Surrogate-model predictions

Within ML-estimated HSE06, the La_Ge-O_i complex in zinc-blende SiGe (F-43m) (an ordered alloy) is found to have a neutral complex dissociation energy of 0.66 eV.

A nearest-neighbor pair of a Li atom at an interstitial site and a K_Si substitution in silicon was studied in ML-predicted HSE06, where its binding energy (positive if they attract) (K_Si(-2) + Li_i(+1) → K_Si–Li_i(-1)) equals 1.34 eV.

The interstitial Sn atom carrying total charge +4 in ZnS (F-43m) (zinc-blende) was studied in ML-predicted r2SCAN, where its migration enthalpy equals 1.94 eV.

Within ML-HSE06, a complex of a Hf atom occupying a Ga site and an extra, interstitial N atom in wurtzite GaN (P63mc) is found to have a binding energy evaluated at the conduction band's bottom of 1.47 eV.

The Sr_Al-Cu_i pair in α-Al2O3 was studied in estimated HSE06, where its equilibrium binding energy at the valence band's top equals -0.37 eV.

Be on the Ga sublattice with Se at a site normally held by O as its nearest neighbour in β-Ga2O3 was studied in ML-predicted HSE06, where its fixed-charge binding energy for Be_Ga(-1) + Se_O(+2) → Be_Ga–Se_O(+1) equals 1.7 eV.

A vacancy of O next to interstitial K in monoclinic HfO2 was studied in ML-predicted HSE06, where its neutral-state association energy equals 1.4 eV.

The Y_Si-V_O complex in α-quartz SiO2 was studied in ML-predicted HSE06 (remark: shallow levels aren't counted), where its thermodynamic +1/-1 level above the valence band equals 4.46 eV.

Sb(i) with charge +5 in litharge-type SnO was studied in ML-predicted HSE06, where its hopping barrier for long-range diffusion equals 1.5 eV.

A nearest-neighbor pair of substitutional Y on the Ca sublattice and a Cl atom occupying a F site in fluorite CaF2 was studied in surrogate HSE06, where its binding energy (positive if they attract) (between neutral defects) equals 0.41 eV.

Interstitial Mo diffusion in ZnSe (F-43m) (zinc-blende, charge 0) was studied in surrogate r2SCAN, where its kinetic barrier to long-range diffusion equals 1 eV.

Within ML-HSE06, the V_Si-Cr_i pair in β-Si3N4 is found to have a binding energy (attraction positive) for v_Si(-4) + Cr_i(+1) → v_Si–Cr_i(-3) of 5.04 eV.

Within ML-HSE06, the nearest-neighbour configuration of substitutional Zn on the Ga site and an empty Zn lattice site in InGaZnO4 (P2/m) (an ordered alloy) is found to have a pair binding energy (Zn_Ga(-1) + v_Zn(-2) → Zn_Ga–v_Zn(-3)) of -0.69 eV.

The S_C-Co_i complex in diamond was studied in estimated HSE06, where its neutral binding energy equals 2.08 eV.

Diffusing S interstitials carrying total charge +2 in rhombohedral LaAlO3 was studied in ML-HSE06, where its long-range migration barrier equals 1.71 eV.

Within estimated r2SCAN, interstitial Mn atoms in charge state +2 in CdTe (F-43m) (zinc-blende) is found to have a long-range migration barrier of 0.56 eV.

Within ML-estimated HSE06, a N atom occupying an O site paired with a Si atom occupying a Sn site in rutile SnO2 (remark: shallow levels aren't counted) is found to have a 0/-1 charge-state transition energy above the VBM of 2.73 eV.

The first-neighbour pair formed by a vacancy left by a missing In atom and Na on the In sublattice in zinc-blende InP was studied in ML-predicted HSE06 (remark: shallow levels aren't counted), where its thermodynamic -1/-2 level above the valence band equals 0.79 eV.

Within ML-estimated HSE06, the V_O-Cu_i pair in rutile GeO2 (P42/mnm) (remark: shallow levels aren't counted) is found to have a transition level for +3/+1 relative to the VBM of 1.82 eV.

Ru migration by the interstitial mechanism in BN (F-43m) (zinc-blende, charge 0) was studied in surrogate r2SCAN, where its diffusion barrier equals 1.75 eV.

W on Zr's site next to interstitial N in m-ZrO2 was studied in estimated HSE06, where its binding energy of the complex formed via W_Zr(-1) + N_i(-2) → W_Zr–N_i(-3) equals 0.17 eV.

Be at a site normally held by Hf directly beside one As atom in place of a host Hf atom in HfZrO4 (Pc) (an ordered alloy) was studied in estimated HSE06 (remark: shallow levels aren't counted), where its +1/-1 level, VBM-referenced equals 1.27 eV.

Within ML-estimated HSE06, the Na interstitial in the first coordination shell of As on the O sublattice in wurtzite ZnO (P63mc) is found to have a binding energy of the pair in charge state 0 of 0.77 eV.

The W_Cu-Co_i complex in Cu2O (Pn-3m) was studied in estimated HSE06, where its binding energy (positive if they attract) (W_Cu(0) + Co_i(+1) → W_Cu–Co_i(+1)) equals 0.54 eV.

Al at a Hf site next to F on the O site in hafnon, HfSiO4 was studied in surrogate HSE06, where its binding energy, neutral complex from neutral partners equals 6.43 eV.

Mn at a Ti site beside a Ca_Ti substitution in anatase TiO2 (I41/amd) was studied in ML-predicted HSE06 (remark: shallow levels aren't counted), where its -1/-2 ionization level above the VBM equals 1.51 eV.

Within ML-predicted r2SCAN meta-GGA, migration of the vanadium interstitial in bixbyite Sc₂O₃ (charge state +5) is found to have a migration barrier of 1.83 eV.

The first-neighbour pair formed by Y at a site normally held by Ti and the Si_O substitutional defect in tetragonal SrTiO3 was studied in estimated HSE06, where its complex binding energy, Si_O(+6) + Y_Ti(-1) → Si_O–Y_Ti(+5) equals 0.53 eV.

Within ML-r2SCAN, mobile interstitial Al in the +1 charge state in ZnTe (zinc-blende) is found to have an energy barrier for diffusion (excluding formation) of 1.03 eV.

N in interstitial configuration carrying total charge -1 in YF3 (Pnma) (orthorhombic) was studied in estimated r2SCAN, where its migration enthalpy equals 0.93 eV.

Within ML-estimated HSE06, the Cl_N-P_Al complex in wurtzite AlN is found to have a neutral complex dissociation energy of 3.32 eV.

Within ML-predicted HSE06, Be on Ga's site next to interstitial Li in zinc-blende GaSb is found to have a binding energy evaluated at the valence band's top of 0.26 eV.